Pm-3m MgAg(100) on Fm-3m Rb2SnCl6(111) by ML-r²SCAN+rVV10 with HSE06 band edges (remark: this method failed a lab check) → electron injection barrier 0.0 eV
PrHg(100)/BaTe(100) interface by ML-r²SCAN+rVV10 with HSE06 band edges (remark: this method failed a lab check; 4f levels left out) → electron injection barrier 0.0 eV
Hf(101̄1)/Cu₂SiS₃(010) interface by ML-r²SCAN+rVV10 with HSE06 band edges (remark: this method failed a lab check) → electron injection barrier 1.2 eV
body-centered cubic W(110)/NaInS₂(101̄4) interface by ML-r²SCAN+rVV10 with HSE06 band edges (remark: this method failed a lab check) → electron injection barrier 0.1 eV
NbPd₃(112)/LuNiSb(110) interface by ML-r²SCAN+rVV10 with HSE06 band edges (remark: this method failed a lab check) → electron injection barrier 0.2 eV
TaB₂(0001)/BaSb₂O₆(112̄0) interface by ML-r²SCAN+rVV10 with HSE06 band edges (remark: this method failed a lab check) → electron injection barrier 0.7 eV
Pm-3m PrHg(111) on P63/mmc MoS2(0001) by ML-r²SCAN+rVV10 with HSE06 band edges (remark: this method failed a lab check; 4f levels left out) → electron injection barrier 0.4 eV
CoSn₂(100)/Sr₂PdO₃(001) interface by ML-r²SCAN+rVV10 with HSE06 band edges (remark: this method failed a lab check) → electron injection barrier 0.6 eV
ZrS(001)/CaAgP(101̄0) interface by ML-r²SCAN+rVV10 with HSE06 band edges (remark: this method failed a lab check) → electron injection barrier 0.1 eV
Fm-3m Ac(110) on P-3m1 CaCd2As2(0001) by ML-r²SCAN+rVV10 with HSE06 band edges (remark: this method failed a lab check) → electron injection barrier 0.3 eV
HoTl(100)/GaAs(100) interface by ML-r²SCAN+rVV10 with HSE06 band edges (remark: this method failed a lab check; 4f levels left out) → electron injection barrier 0.8 eV
Fm-3m Ag(100) on P42/mnm SnO2(110), fit 2 by ML-r²SCAN+rVV10 with HSE06 band edges (remark: this method failed a lab check) → electron injection barrier -0.2 eV
tetragonal YSi₂(103)/GaP(110) interface by ML-r²SCAN+rVV10 with HSE06 band edges (remark: this method failed a lab check) → electron injection barrier 1.2 eV
VTc(100)/InP(110) interface by ML-r²SCAN+rVV10 with HSE06 band edges (remark: this method failed a lab check) → electron injection barrier 0.5 eV
P4/mmm MnAl(101) on Pm-3m BaZrO3(100) by ML-r²SCAN+rVV10 with HSE06 band edges (remark: this method failed a lab check) → electron injection barrier 1.2 eV
fcc In(100)/orthorhombic perovskite BaTiO₃(100) interface by ML-r²SCAN+rVV10 with HSE06 band edges (remark: this method failed a lab check) → electron injection barrier 0.2 eV
Hf₂Ge(112)/BiPO₄(0001) interface by ML-r²SCAN+rVV10 with HSE06 band edges (remark: this method failed a lab check) → electron injection barrier 1.8 eV
Ta₂B(211)/GaBO₃(101̄1) interface by ML-r²SCAN+rVV10 with HSE06 band edges (remark: this method failed a lab check) → electron injection barrier 1.8 eV
P4/nmm HfSiS(001) on Fm-3m ZrO2(111) by ML-r²SCAN+rVV10 with HSE06 band edges (remark: this method failed a lab check) → electron injection barrier 1.6 eV
Co₂AlSi₂(011̄1)/ZrGeTe₄(010) interface by ML-r²SCAN+rVV10 with HSE06 band edges (remark: this method failed a lab check) → electron injection barrier 0.4 eV
P63/mmc Ti2AlN(0001) on Pnma Sr3GeO(010) by ML-r²SCAN+rVV10 with HSE06 band edges (remark: this method failed a lab check) → electron injection barrier 0.8 eV
ScSe(100)/CeO₂(110) interface by ML-r²SCAN+rVV10 with HSE06 band edges (remark: this method failed a lab check) → electron injection barrier 0.7 eV
Nb(110)/ScF₃(100) interface by ML-r²SCAN+rVV10 with HSE06 band edges (remark: this method failed a lab check) → electron injection barrier 2.0 eV
LaRh(010)/SrTa₂O₆(100) interface by ML-r²SCAN+rVV10 with HSE06 band edges (remark: this method failed a lab check) → electron injection barrier 0.2 eV